Estimates for ideal, clean interfaces

P4/mcc NbTe4(100) on Fm-3m Al(110)
functional: surrogate r²SCAN+rVV10
work of separation: 0.76 J/m²

cubic Cu3Au(111) on top of orthorhombic TiGe2(010)
functional: surrogate r²SCAN+rVV10
work of separation: 2.33 J/m²

hexagonal VB2(10-12) on top of tetragonal Ta2Ni(110)
functional: surrogate r²SCAN+rVV10
work of separation: 5.1 J/m²

L12 TmIn3(111) on top of monoclinic As2S3(010)
functional: surrogate r²SCAN+rVV10
remark: this method failed a lab check: work of separation
work of separation: 0.76 J/m²

hexagonal Ta2AlC(0001) on top of orthorhombic perovskite BaPbO3(001)
functional: surrogate r²SCAN+rVV10
remark: this method failed a lab check: work of separation
work of separation: 5.27 J/m²

hexagonal TaSi2(0001) on top of hexagonal Ru(10-11)
functional: surrogate r²SCAN+rVV10
work of separation: 5.81 J/m²

hexagonal Tc(0001) on top of cubic Nb3Sn(111)
functional: surrogate r²SCAN+rVV10
work of separation: 4.24 J/m²

P4/nmm BaHBr(001) on Pnma GaO2H(100)
functional: surrogate r²SCAN+rVV10
work of separation: 0.58 J/m²

tetragonal FeNi(001) on top of rhombohedral KNdS2(0001)
functional: surrogate r²SCAN+rVV10
remark: this method failed a lab check: work of separation
work of separation: 0.35 J/m²

cubic SrF2(111) on top of orthorhombic Rb2PtS2(011)
functional: surrogate r²SCAN+rVV10
work of separation: 0.3 J/m²

CsCl-type HoRh(111) on top of rhombohedral MgB9N(0001)
functional: surrogate r²SCAN+rVV10
remark: this method failed a lab check: work of separation
work of separation: 3.17 J/m²

Pm-3m YMg(100) on F-43m InP(100)
functional: surrogate r²SCAN+rVV10
remark: this method failed a lab check: work of separation
work of separation: 3.31 J/m²